{"formula": "monoclinic Bi2Nd3P3O16", "sg": "P21/c, monoclinic", "case": "T = 300 K", "xc": "ML-r²SCAN", "isotopically pure lattice thermal conductivity [W/(m K)]": 1.26}
{"formula": "amorphous Zr22Se54Te24", "xc": "ML-r2SCAN+rVV10", "remark": "a learned potential made the glass", "formation energy [eV/atom]": -0.69}
{"formula": "amorphous SiO2/HfO2 with an oxide layer of 50% W and 50% Tm", "xc": "ML-r²SCAN", "remark": "a learned potential made the glass; this method failed a lab check; the HfO2 is largely crystalline", "threshold shift [V]": -0.103}
{"formula": "monoclinic Al2Ba3O6", "sg": "P21, monoclinic", "xc": "ML-HSE", "electronic permittivity": 3.09}
{"formula": "junction between GaSb and ZnCdTe (Zn content 37.5%) (substrate: In0.75Ga0.25P(110))", "xc": "ML-HSE06 + SOC", "remark": "this method failed a lab check", "hole barrier from the first layer into the second [eV]": 0.67}
{"formula": "glassy silicon strontium boron oxynitride (Sr/(Si+Sr+B) = 0.07, B/(Si+Sr+B) = 0.03, N/(N+O) = 0.23)", "xc": "ML-r2SCAN+rVV10", "remark": "a learned potential made the glass", "density [g/cm³]": 2.59}
{"formula": "rhombohedral zinc metastannate", "sg": "R3c, rhombohedral", "case": "Li-on-Zn substitution", "xc": "ML-DD-RSH-CAM", "remark": "further charges may be stable", "transition level above valence band (+1/0) [eV]": 1.18}
{"formula": "chalcopyrite lithium selenogallate", "case": "Li–Se exchange defect, charge: 0", "xc": "ML-r²SCAN", "energy to exchange two nearby atoms [eV]": 3.81}
{"formula": "tetragonal Pd4RhNi4", "sg": "I4/mmm, tetragonal", "xc": "ML-r²SCAN", "formation energy [eV per atom]": 0.04}
{"formula": "orthorhombic Rh2SrSi2", "sg": "Fddd, orthorhombic", "xc": "ML-GGA-PBEsol", "bulk modulus [GPa]": 120}
{"formula": "tetragonal Ac4BiSn7", "sg": "P-4, tetragonal", "xc": "ML-r²SCAN", "predicted band gap [eV]": 0.00}
{"formula": "monoclinic Zn2Si3O8", "sg": "C2/m, monoclinic", "xc": "ML-HSE", "electronic permittivity": 3.16}
{"formula": "Fm-3m Pd(111) on Fm-3m LiI(110)", "xc": "ML-r2SCAN+rVV10", "remark": "this method failed a lab check", "work of separation [J/m²]": 1.01}
{"formula": "monoclinic InV8C4 (114)", "sg": "C2/m, monoclinic", "xc": "ML-r²SCAN", "work function [eV]": 4.01}
{"formula": "monoclinic Sn2Be2NP3", "sg": "C2, monoclinic", "xc": "ML-HSE06 with spin-orbit coupling where it matters, over all directions", "mean electron effective mass [electron masses]": 0.36}
{"formula": "orthorhombic Lu4Y3GdTe2Cl4O8", "sg": "Ibca, orthorhombic", "xc": "ML-r²SCAN", "shear modulus [GPa]": 34.2}
{"formula": "rhombohedral TiBe5N4", "sg": "R3m, rhombohedral", "xc": "ML-r²SCAN", "mean electron effective mass [electron masses]": 0.83}
{"formula": "amorphous As24Te36Se40", "xc": "ML-r2SCAN with HSE06's shift", "remark": "a learned potential made the glass; this method failed a lab check", "predicted Tauc gap [eV]": 0.93}
{"formula": "trigonal rhodium trifluoride (10-14)", "sg": "P-3c1, trigonal", "case": "from the bulk band edges", "xc": "ML-r²SCAN", "ionization potential [eV]": 7.75}
{"formula": "rhombohedral Sn4Ir2Mn", "sg": "R-3m, rhombohedral", "xc": "ML-r²SCAN", "shear modulus [GPa]": 47.1}
{"formula": "tetragonal CaO2(001)/cubic Ge(111) heterointerface", "xc": "ML-r2SCAN+rVV10 with HSE06 band edges", "valence offset (film less substrate) [eV]": -1.56}
{"formula": "monoclinic Tm9Si2Bi3S22", "sg": "C2/m, monoclinic", "xc": "ML-r²SCAN", "hole mass [m_e]": 2.62}
{"formula": "junction between Hg0.5625Mg0.4375S0.625Se0.375 and Al0.5Ga0.5As0.625Sb0.375 (substrate: GaAs(001))", "xc": "ML-HSE06 + SOC", "remark": "this method failed a lab check", "electron barrier from the first layer into the second [eV]": 1.10}
{"formula": "rhombohedral Zr3Al4O12", "sg": "R-3, rhombohedral", "xc": "ML-r2SCAN+U", "formation energy [eV per atom]": -3.46}
{"formula": "monoclinic ordered GaSb0.1P0.9", "sg": "Cc, monoclinic", "xc": "ML-r2SCAN+rVV10", "mean electron effective mass [electron masses]": 0.36}
{"formula": "orthorhombic ZnRh4As3", "sg": "Imm2, orthorhombic", "xc": "ML-r2SCAN, quasi-harmonic to first order", "mean linear thermal expansion at 300 K by r2SCAN [10⁻⁶/K]": 10.0}
{"formula": "Ti3Ga contact on CdTe(110)", "xc": "ML-r2SCAN with HSE06 band edges", "remark": "this method failed a lab check", "electron barrier [eV]": -0.07}
{"formula": "tetragonal Cu2Pd5Te (112)", "sg": "I4/mmm, tetragonal", "xc": "ML-r²SCAN", "surface energy [J/m²]": 1.22}
{"formula": "rhombohedral Co6MnAs4 (0001)", "sg": "R-3m, rhombohedral", "xc": "ML-r²SCAN", "work function [eV]": 4.47}
{"formula": "monoclinic Ga2Ni4Sc3 (001)", "sg": "C2/m, monoclinic", "xc": "ML-r²SCAN", "work function [eV]": 3.45}
{"formula": "monoclinic C4H12N6NiS2", "sg": "P21/c, monoclinic", "xc": "ML-r2SCAN+rVV10", "mean electron effective mass [electron masses]": 11.0}
{"formula": "Mg solute in Ni at 400 K", "xc": "ML-r²SCAN", "free energy of segregation to grain boundaries [eV]": -0.61}